Machine-learning estimates, not calculations

Compound; Method; W_sep [J m⁻²]
K₂Se₃(110)/Li₂Se(111) interface; surrogate r2SCAN+rVV10; 0.25
Cu₃Au(110)/DyH₂(110) interface; surrogate r2SCAN+rVV10; 2.41